Values estimated by a neural network for possibly hypothetical materials

ML-r²SCAN gives SnScYO₅ [#2] an enthalpy of formation of -3.09 eV atom⁻¹.